MoSi2/Ge(110) Schottky contact / ML-r2SCAN with HSE06 band edges (remark: this method failed a lab check) / Schottky barrier to the conduction band: 0.6 eV
EuSi2/AlN(000-1) Schottky contact / ML-r2SCAN with HSE06 band edges (remark: this method failed a lab check) / Schottky barrier to the conduction band: 2.8 eV
PtSn/diamond(100) Schottky contact / ML-r2SCAN with HSE06 band edges (remark: this method failed a lab check) / Schottky barrier to the conduction band: 4.6 eV
Pt3In/InGaP2(001) Schottky contact / ML-r2SCAN with HSE06 band edges (remark: this method failed a lab check) / Schottky barrier to the conduction band: 0.9 eV
TiCu/β-Ga2O3(-201) Schottky contact / ML-r2SCAN with HSE06 band edges (remark: this method failed a lab check) / Schottky barrier to the conduction band: -0.3 eV
La2Ni3/Ge(111) Schottky contact / ML-r2SCAN with HSE06 band edges (remark: this method failed a lab check) / Schottky barrier to the conduction band: 0.5 eV
HfAl3/β-Ga2O3(100) Schottky contact / ML-r2SCAN with HSE06 band edges (remark: this method failed a lab check) / Schottky barrier to the conduction band: 0.0 eV
Rh3Te2 on 4H-SiC(000-1) / ML-r2SCAN with HSE06 band edges (remark: this method failed a lab check) / Schottky barrier to the conduction band: 1.3 eV